A fitted model's guesses for real and hypothetical materials.

Mg₇Ag₁₂Ga (space group R3m) was studied in ML-r2SCAN, where its plasma frequency ω_p equals 5.85 eV.

K3Ge2Nb3O13 (space group P21/m) was studied in ML-r2SCAN, where its high-frequency relative permittivity equals 3.75.

CsTi20As2C6O4 (space group Pmmn) was studied in ML-r2SCAN, where its estimated electronic band gap equals 0.00 eV.

Within ML-r2SCAN, a dilute Ba solute in Zn (space group Im-3m) is found to have a ΔH_sol (elemental solute reference) of 2.46 eV.

Within ML-RPBE, the (0001) facet of Nb₃WFe₈ (space group P3̄c1) is found to have an E_ads(N) from RPBE of -1.57 eV.

the Ba₃Au/SiO₂ interface was studied in ML-r2SCAN (remark: a learned potential made the glass; this method failed a lab check), where its effective work function (EWF) equals 2.82 eV.

Within ML-HSE06 + spin-orbit coupling, an InAlAs (81.25% In)/Hg₀.₀₆₂₅Zn₀.₉₃₇₅Se₀.₈₇₅Te₀.₁₂₅ heterostructure grown on InP(001) (remark: this method failed a lab check) is found to have a conduction-band edge of Hg₀.₀₆₂₅Zn₀.₉₃₇₅Se₀.₈₇₅Te₀.₁₂₅ above that of In₀.₈₁₂₅Al₀.₁₈₇₅As of 0.41 eV.

α2-Ti₃Al (101̄0) on tetragonal GeO₂ (100) was studied in ML-r2SCAN+rVV10 with HSE06 band edges (remark: this method failed a lab check), where its electron Schottky barrier equals -0.10 eV.

Within ML-r2SCAN, ordered CsIn₀.₅Ga₀.₅Sn₂ (space group Cc) is found to have a B_0 of 32.0 GPa.

Within ML-HSE06 + spin-orbit coupling, a ZnCdSe (37.5% Zn)/AlAsP (25% P) heterostructure grown on GaAs₀.₈₁₂₅Sb₀.₁₈₇₅(001) (remark: this method failed a lab check) is found to have a valence-band edge of Zn₀.₃₇₅Cd₀.₆₂₅Se above that of AlAs₀.₇₅P₀.₂₅ of -0.29 eV.

Within ML-r2SCAN, FrRb₂As (space group Fm3̄m) is found to have a high-frequency dielectric constant ε_∞ (r2SCAN) of 6.77.

Within ML-r2SCAN+rVV10, a Pb (110) contact to 1L-GeS is found to have a work of adhesion W_adh for rigid separation of 0.48 J/m2.

Within ML-r2SCAN, MnCoAs₆CN (space group Cmme) is found to have a B_0 of 62 GPa.

NdGeAsO (space group P4/nmm) was studied in ML-r2SCAN, where its plasma frequency ω_p equals 3.03 eV.

Within ML-r2SCAN+rVV10, In₆₀Sn₂₂Ge₇Sb₁₁ glass (at.%) (remark: a learned potential made the glass) is found to have a formation energy of 0.09 eV atom⁻¹.

Within ML-r2SCAN with HSE06 band edges, Mg on In's site in Cu2InGaS4 (space group I-4) (in the growth that favours it most) (remark: further charges may be stable) is found to have a formation energy (E_F = E_g/2) of 0.08 eV.

Bi₄As₂Se₃ (space group P3m1) was studied in ML-r2SCAN+rVV10, where its formation energy from the elements equals -0.25 eV atom⁻¹.

BaZnO2 (space group Pna21) was studied in ML-r2SCAN, where its high-frequency relative permittivity equals 3.90.

Within ML-r2SCAN, La₂AgAlSe₅ (space group P1) is found to have an electron effective mass of 1.01 m_0.

Within ML-r2SCAN+U, Cs2Ni3TeO8 (space group P21/c) is found to have a modulus of rigidity (G) of 26.9 GPa.

RbSr₈Mn₁₅Sb₁₆ (space group Cm) was studied in ML-r2SCAN+rVV10, where its B_0 equals 40.6 GPa.

Sb at infinite dilution in Al was studied in ML-r2SCAN, where its ΔH_sol (elemental solute reference) equals 1.37 eV.

Within ML-r2SCAN+U, ZnMn₂UO₆ (space group R3) is found to have an estimated electronic band gap of 1.39 eV.

Oxygen vacancy migration in Ga₂O₃ (space group Ia3̄) (ion charge: -2, path: the easiest) was studied in ML-HSE06 on a learned potential's paths, where its E_m equals 1.07 eV.

Diffusion of interstitial calcium in Ca₅Mn₂O₈ (space group Immm) (ion charge: 3, path: the easiest) was studied in ML-HSE06 on a learned potential's paths, where its E_m equals 0.77 eV.

Within ML-r2SCAN+rVV10 with HSE06 band edges, P-4m2 CdZnTe2(100) [zincblende (110)] on Fd-3m Bi2Sn2O7(110) is found to have a valence-band edge of CdZnTe₂ above that of Bi₂Sn₂O₇ of 2.12 eV.

a body-centered tetragonal In (001)/rhombohedral GeTe (112̄0) junction, fit 2 was studied in ML-r2SCAN+rVV10 (remark: this method failed a lab check), where its ideal work of separation equals 0.65 J/m2.

Within ML-r2SCAN, GaSnTaO6 (space group P6322) is found to have a high-frequency dielectric constant ε_∞ (r2SCAN) of 4.56.

Within ML-r2SCAN+rVV10, Hf₃PtN (space group Pm3̄m) is found to have a modulus of rigidity (G) of 105 GPa.

The (0001) facet of ScGe₃N₅ (space group R3m) was studied in ML-r2SCAN, where its specific surface energy equals 0.63 J/m2.

Within ML-r2SCAN+rVV10, 2L-CrSBr (remark: this method failed a lab check) is found to have a W_sep of 0.239 J/m2.

an Ir (110) contact to 1L-MoSSe (S side down) was studied in ML-r2SCAN+rVV10 with HSE06 band edges (remark: this method failed a lab check), where its electron Schottky barrier equals 0.74 eV.